# Predictions of a model fitted to DFT for real and hypothetical materials (not calculations)

When triclinic Mo5NiCu3O19 (P-1, No. 2) is calculated with ML-r2SCAN, the Poisson ratio is 0.290.